{"compound": "O₈H₄P₂", "space_group": "C2/c, no. 15", "method": "ML-r2SCAN+rVV10", "effective mass of electrons [m_e]": 0.63}
{"compound": "amorphous Al56La28Ti16 oxide", "method": "ML-r2SCAN with HSE06's shift", "remark": "a learned potential made the glass; this method failed a lab check", "predicted Tauc gap [eV]": 4.65}
{"compound": "Lu2SnO5", "space_group": "Pnma", "system": "neutral O vacancy, O-rich", "method": "ML-r2SCAN meta-GGA", "formation enthalpy [eV]": 3.77}
{"compound": "Y16Se7SO16", "space_group": "P42/mmc", "method": "ML-r2SCAN meta-GGA", "effective mass of electrons [m_e]": 0.60}